Estimates for ideal, clean interfaces

| formula | theory | remark | work of separation W_sep [J m-2] |
|---|---|---|---|
| orthorhombic Sr3SiO(100) grown on HfO2(110) [Pca21] | surrogate r²SCAN+rVV10 | - | 1.69 |
| cubic YPt3(111) grown on tetragonal PrOBr(001) | surrogate r²SCAN+rVV10 | this method failed a lab check: work of separation | 0.56 |